These calculated values have been blurred a little, so none is exact.

Using approximate HSE, we find that the binding energy (positive if they attract) (between neutral defects) for a pair made of a H interstitial and substitutional Se on the As site (Hᵢ–Se_As) in gallium(III) arsenide (GaAs) is 2.16 eV.
Based on approximate HSE06 + spin-orbit coupling, the electron barrier from the first layer into the second for Al0.8125Ga0.1875As/AlP0.875Sb0.125 on AlAs(001) is estimated at -0.46 eV.
When Si(111) contacted by Ta₂Si, with Er segregation (remark: this method failed its lab check; 4f levels left out) is treated with approximate r2SCAN with HSE06 band edges, the hole barrier is 0.91 eV.
Modelling N on Se's site next to a vacancy of Zn in zinc-blende ZnSe (F-43m) (remark: the host may rearrange around N_Se–v_Zn(+1); the host may rearrange around N_Se–v_Zn(0); N_Se–v_Zn can rearrange into a lower defect) with approximate HSE, one finds that the metastable transition level below conduction band (+1/0) is 1.66 eV.
With the approximate HSE06 + spin-orbit coupling functional, the electron barrier from the first layer into the second for the In₀.₁₈₇₅Ga₀.₈₁₂₅As₀.₁₂₅Sb₀.₈₇₅–In₀.₃₁₂₅Al₀.₆₈₇₅As₀.₅₆₂₅Sb₀.₄₃₇₅ heterointerface grown on GaSb(001) works out to about 0.5 eV.
Turning to a pair made of substitutional Zr on the In site and substitutional Al on the In site (ZrIn–AlIn) in bixbyite indium sesquioxide, the approximate HSE binding energy (positive if they attract) (between neutral defects) amounts to -0.01 eV.
Within the approximate HSE approximation, the energy relative to the main interface site (in place of Ge, in the first atomic layer of Ge) for Cl in an interfacial interstitial site of the Ge-on-Si(111) heterostructure (1.95×10¹⁴ cm⁻²) (remark: another sort of site lies lower) takes the value about -0.51 eV.
Approximate HSE predicts the partition energy (inside Si0.5Ge0.5 less inside Ge) for interstitial Br at the Si₀.₅Ge₀.₅/Ge(001) interface (1.55×10¹⁴ cm⁻²) (remark: the alloy is an ordered stand-in) to be -0.2 eV.
Our approximate r2SCAN+rVV10 with HSE06 band edges estimate of the conduction offset (film less substrate) for the SiC(110) (F-43m)/zinc-blende BN(110) interface is -2.4 eV.
The approximate HSE prediction for the transition level above valence band (-1/-2) of a pair made of substitutional Zr on the La site and substitutional Sr on the La site (ZrLa–SrLa) in hexagonal lanthanum(III) oxide (#164) (remark: the host may rearrange around Sr_La–Zr_La(-1)) is 5.01 eV.
Applied to the CdTe(110)/Er₂O₂Se(0001) interface (remark: 4f levels left out), approximate r2SCAN+rVV10 with HSE06 band edges gives the valence offset (film less substrate) as -0.3 eV.
Note that the approximate r²SCAN upper bound on the migration barrier (in all three dimensions) for Co hopping between interstitial positions in hexagonal lanthanum(III) oxide (#164, net charge 0, unpaired electrons: 1) is about 0.7 eV.
Estimated migration barrier (in all three dimensions) for Pd migration by the vacancy mechanism in Al (Fm-3m, fcc, on Al's site, paired with a vacancy of Al) (approximate r²SCAN): 1.09 eV.
